Estimates for ideal, clean interfaces

At the surrogate r2SCAN+rVV10 level, Pm-3m LaPb3(110) on P6222 NbGe2(10-10) shows a work of separation of 2.12 J/m².
According to surrogate r2SCAN+rVV10, a film of Ni(001) on Na$_2$O(111) (antifluorite type) (remark: this method failed a lab check: a work of adhesion's change between two substrates) has a work of separation of 0.68 J/m².
At the surrogate r2SCAN+rVV10 level, a cubic GaP(100)/cubic antiperovskite K$_3$AuO(110) stack shows a work of separation of 0.99 J/m².
At the surrogate r2SCAN+rVV10 level, a hexagonal Sr(10$\bar{1}$1)/tetragonal Ti$_4$O$_5$(100) stack shows a work of separation of 1.47 J/m².
At the surrogate r2SCAN+rVV10 level, a face-centered cubic Ag(100)/NaCl-type NdTe(100) stack shows a work of separation of 1.19 J/m².
According to surrogate r2SCAN+rVV10, Ca(111) on ZrN(001) (rock salt structure) (remark: this method has passed no lab check, and failed one on pairs that react) has a work of separation of 1.37 J/m².
According to surrogate r2SCAN+rVV10, P6/mmm NbAu2(10-11) on P4/mmm TiAl(110) has a work of separation of 3.4 J/m².
At the surrogate r2SCAN+rVV10 level, a hexagonal Hf(10$\bar{1}$0)/CsCl-type YbPd(111) stack shows a work of separation of 3.29 J/m².
According to surrogate r2SCAN+rVV10, R-3m Bi(0001) on P63/mmc CaIn2P2(10-12) (remark: this method failed a lab check: work of separation) has a work of separation of 0.64 J/m².
According to surrogate r2SCAN+rVV10, a hexagonal Re(10$\bar{1}$0)/tetragonal HfH$_2$(101) stack has a work of separation of 3.93 J/m².
According to surrogate r2SCAN+rVV10, an orthorhombic YSi(010)/rhombohedral KYS$_2$(10$\bar{1}$1) stack (remark: this method failed a lab check: work of separation) has a work of separation of 0.64 J/m².
At the surrogate r2SCAN+rVV10 level, P21/m Pt6Si5(001) on Fm-3m HfO2(111) (remark: this method failed a lab check: work of separation) shows a work of separation of 1.48 J/m².